Surrogate-model predictions

{"formula": "film of Pt₂Si(100) [I4/mmm] on TiAl(101) [P4/mmm]", "xc": "ML-r²SCAN+rVV10", "work of separation [J/m²]": 3.66}
{"formula": "film of AgBr(100) [Fm3̄m] on KMgH₃(100) [Pm3̄m]", "xc": "ML-r²SCAN+rVV10", "work of separation [J/m²]": 0.6}
{"formula": "Cmcm YSi(001) on Fd-3m LuIr2(110)", "xc": "ML-r²SCAN+rVV10", "work of separation [J/m²]": 3.42}
{"formula": "film of Ti₆Ge₅(010) [Ibam] on Ti₃SiC₂(0001) [P6₃/mmc]", "xc": "ML-r²SCAN+rVV10", "work of separation [J/m²]": 3.97}
{"formula": "film of TiAlN₂(001) [P4/mmm] [rock salt (100)] on PaAs(100) [Fm3̄m]", "xc": "ML-r²SCAN+rVV10", "work of separation [J/m²]": 1.9}
{"formula": "film of SnO₂(100) [P4₂/mnm] on Th₃N₄(0001) [R3̄m]", "xc": "ML-r²SCAN+rVV10", "work of separation [J/m²]": 2.09}
{"formula": "film of Ir₃Si(101) [I4/mcm] on AlTi₄N₃(0001) [P6₃/mmc]", "xc": "ML-r²SCAN+rVV10", "work of separation [J/m²]": 6.2}
{"formula": "Fm-3m NdSe(100) on Pnma TiB(101)", "xc": "ML-r²SCAN+rVV10", "work of separation [J/m²]": 2.2}
{"formula": "film of Nb₃Se₄(112̄0) [P6₃/m] on Rh(111) [Fm3̄m]", "xc": "ML-r²SCAN+rVV10", "work of separation [J/m²]": 1.97}
{"formula": "film of CdCN₂(112̄0) [R3̄m] on ZnS(110) [F4̄3m]", "xc": "ML-r²SCAN+rVV10", "work of separation [J/m²]": 0.68}
{"formula": "film of Ni(111) [Fm3̄m] on Sr₂Si(001) [Pnma]", "xc": "ML-r²SCAN+rVV10", "remark": "this method failed a lab check: work of separation", "work of separation [J/m²]": 2.17}
{"formula": "film of TaN(112̄0) [P6̄2m] on NbN(101̄0) [P6̄m2]", "xc": "ML-r²SCAN+rVV10", "work of separation [J/m²]": 2.34}